Properties predicted by machine learning for possibly hypothetical materials (not first-principles results):

crystal & symmetry & case & method & lattice thermal conductivity [W/(m K)] \\
\hline
Gd2Sr2GeO7 & P-421m & at T = 300 K & ML-DFT (r2SCAN) & 1.75 \\
BaVO3Cl & Pnma & at T = 300 K & ML-DFT (r2SCAN) & 2.42 \\
Li2SrO2 & C2/c & at 300 K & ML-DFT (r2SCAN) & 4.2 \\
Ba3Ac2LaF15 & Pmc21 & at T = 300 K & ML-DFT (r2SCAN) & 1.06 \\
KNa10CaTaAs6 & Pnma & at 300 K & ML-r2SCAN+rVV10 & 0.82 \\
CdCuMg14O16 & Pmmm & at T = 300 K & ML-DFT (r2SCAN) & 16.8 \\
SrMg2Sb2 & P-3m1 & at 300 K & ML-r2SCAN+rVV10 & 7.8 \\
Y3NiGaS7 & P63 & at 300 K & ML-DFT (r2SCAN) & 1.90 \\
Ca2TaMoO6 & P21/c & at T = 300 K & ML-r2SCAN+U & 5.8 \\
Rb2Bi2PaS6 & C2/m & at T = 300 K & ML-r2SCAN+rVV10 & 1.08 \\
CrF2 (chromium(II) fluoride) & C2/m & at T = 300 K & ML-r2SCAN+U+rVV10 & 6.2 \\
LaCdAsSe & R-3m & at T = 300 K & ML-r2SCAN+rVV10 & 2.67 \\